Estimates, from a fitted model

# ML-estimated Young's modulus [gigapascals]; ML-estimated thermal conductivity λ [W/(m K)]; ML-estimated mean atomic volume [Å³]; ML-estimated highest zone-center phonon frequency [cm⁻¹]; ML-estimated ΔH_f [eV/atom]
FePAgS3 | 49.6, 1.0, 19.81, 548, -0.41
Ti0.6W0.4C | 521, 32, 10.22, 712, -0.69
TmPS4 | 51, 2.1, 22.5, 580, -1.18
Ga2NbO8Ta | 224, 2.6, 11.23, 879, -2.69
calcium zinc germanide (CaZnGe) [P63/mmc] | 92, 3.1, 21.6, 245, -0.51
zirconium titanium copper antimonide (ZrTi2Cu4Sb4) | 127, 5.7, 18.71, 272, -0.41
strontium nickel nitride (SrNiN) | 118, 19, 17.15, 751, -0.64
Ir2Sb2Sr | 73, 7.8, 22.4, 219, -0.57